Learned estimates of DFT results for real and hypothetical materials (not calculations)

C8H14O12Zn (space group P-1) was studied in ML-r²SCAN, where its ε_ion equals 2.46. Within ML-r²SCAN, SrBa2WN4 (space group I-42m) is found to have an ε_ion of 10.8. Within ML-r2SCAN and r2SCAN+rVV10, WZrSeS3 (space group P3m1) is found to have an ε_ion of 0.53. Within ML-r²SCAN, SrAl2(P2O7)2 (space group P-1) is found to have an ε_ion of 5.3. Within ML-r2SCAN and HSE06, CaNp(PO4)2 (space group Pnma) is found to have an ε_ion of 7.3. Al7RhS12 (space group P-3) was studied in ML-r2SCAN and r2SCAN+rVV10, where its ε_ion equals 5.8. Within ML-r2SCAN+U and HSE06, K2La5Tl3O10 (space group F-43m) is found to have an ε_ion of 14.4. BaSc2(As2O7)2 (space group P-1) was studied in ML-r²SCAN, where its ε_ion equals 7.1. Within ML-r2SCAN and PBEsol+U, Ag2CoSiS4 (space group I-42m) is found to have an ε_ion of 2.23. Tl2SnTe3 (space group Pnma) was studied in ML-r²SCAN, where its ε_ion equals 15.1. MgCd2S3 (space group Cc) was studied in ML-r2SCAN and r2SCAN+rVV10, where its ε_ion equals 3.06. Sc3Al5O12 (space group P1) was studied in ML-r²SCAN, where its ε_ion equals 10.3. AgInGeS4 (space group I-4) was studied in ML-r2SCAN and r2SCAN+rVV10, where its ε_ion equals 3.01. MgZn2Ni3O9 (space group P-1) was studied in ML-r2SCAN+U and HSE06, where its ε_ion equals 5.6. Within ML-r²SCAN, SrW2TeO9 (space group P21) is found to have an ε_ion of 14.0. Within ML-r2SCAN+U and HSE06, Li4CrF7 (space group F-43m) is found to have an ε_ion of 2.65.